Surrogate-model predictions

Q: What does ML-r²SCAN+rVV10 give for the orthorhombic Ag2SO4(011)/α-Ge3N4(10-10) interface?
A: The work of separation W_sep is 1.75 J/m2.

Q: What does ML-r²SCAN+rVV10 give for the cubic LaZn(110)/CsCl-type TlCl(110) interface (remark: this method failed a lab check: work of separation)?
A: The work of separation W_sep is 1.18 J/m2.

Task: estimate the ML-r²SCAN+rVV10 result for Ru(0001) in contact with Ta-terminated Ta2AlC(0001) (remark: this method has passed no lab check, and failed one on pairs that react).
Answer: work of separation W_sep 5.97 J/m2

Q: What does ML-r²SCAN+rVV10 give for the tetragonal HfH2(101)/orthorhombic HfSi2(021) interface?
A: The work of separation W_sep is 2.11 J/m2.

Task: estimate the ML-r²SCAN+rVV10 result for the bcc Cr(110)/rhombohedral LaSb5O12(10-14) interface (remark: this method failed a lab check: work of separation).
Answer: work of separation W_sep 3.58 J/m2

Task: estimate the ML-r²SCAN+rVV10 result for the fcc Pd(110)/tetragonal PtS(101) interface (remark: this method failed a lab check: work of separation).
Answer: work of separation W_sep 2.24 J/m2

Q: What does ML-r²SCAN+rVV10 give for the hexagonal NiSb(10-10)/cubic FeCo(110) interface?
A: The work of separation W_sep is 2.27 J/m2.

Task: estimate the ML-r²SCAN+rVV10 result for the tetragonal La2O2Te(102)/orthorhombic SrCaGe(001) interface.
Answer: work of separation W_sep 0.75 J/m2

Q: What does ML-r²SCAN+rVV10 give for Pm-3n V3Si(100) on P4/mmm TiAl(001)?
A: The work of separation W_sep is 4.37 J/m2.

Task: estimate the ML-r²SCAN+rVV10 result for the hexagonal NbN(10-11)/D0a TaNi3(010) interface.
Answer: work of separation W_sep 4.3 J/m2

Task: estimate the ML-r²SCAN+rVV10 result for the fcc Pt(111)/cubic Cu3TaSe4(110) interface (remark: this method failed a lab check: work of separation).
Answer: work of separation W_sep 1.34 J/m2

Task: estimate the ML-r²SCAN+rVV10 result for Pnma Ru2Si(100) on Fm-3m Rh2P(110).
Answer: work of separation W_sep 3.76 J/m2

Q: What does ML-r²SCAN+rVV10 give for the orthorhombic BiTi8O7(010)/tetragonal AgLaOS(001) interface (remark: this method failed a lab check: work of separation)?
A: The work of separation W_sep is 1.24 J/m2.

Q: What does ML-r²SCAN+rVV10 give for the orthorhombic VB(111)/hexagonal Ru(10-11) interface?
A: The work of separation W_sep is 5.69 J/m2.

Task: estimate the ML-r²SCAN+rVV10 result for the cubic GaSb(110)/wurtz-stannite Cu2ZnSiS4(010) interface.
Answer: work of separation W_sep 0.56 J/m2

Task: estimate the ML-r²SCAN+rVV10 result for the cubic SrMg(110)/C15 HfMo2(110) interface.
Answer: work of separation W_sep 2.26 J/m2

Q: What does ML-r²SCAN+rVV10 give for F-43m GaP(111)A on P63mc PbI2(0001)?
A: The work of separation W_sep is 0.44 J/m2.

Q: What does ML-r²SCAN+rVV10 give for Imma Zn2SnO4(010) [spinel (110)] on F-43m GaSb(110)?
A: The work of separation W_sep is 1.27 J/m2.

Task: estimate the ML-r²SCAN+rVV10 result for the tetragonal Ta2Si(112)/cubic GeTe(111) interface (remark: this method failed a lab check: work of separation).
Answer: work of separation W_sep 2.54 J/m2

Task: estimate the ML-r²SCAN+rVV10 result for the cubic La(111)/cubic TaN(100) interface.
Answer: work of separation W_sep 2.46 J/m2

Task: estimate the ML-r²SCAN+rVV10 result for I-42d MgSiAs2(110) on I-42d AgGaS2(110).
Answer: work of separation W_sep 1.35 J/m2

Task: estimate the ML-r²SCAN+rVV10 result for the tetragonal Ta2Se(001)/cubic CdTe(100) interface (remark: this method failed a lab check: work of separation).
Answer: work of separation W_sep 0.36 J/m2

Q: What does ML-r²SCAN+rVV10 give for the cubic FeNi3(111)/rock-salt ThP(100) interface?
A: The work of separation W_sep is 2.94 J/m2.

Task: estimate the ML-r²SCAN+rVV10 result for Li(110) on TiC(001) (rock salt structure) (remark: this method has passed no lab check, and failed one on pairs that react).
Answer: work of separation W_sep 1.78 J/m2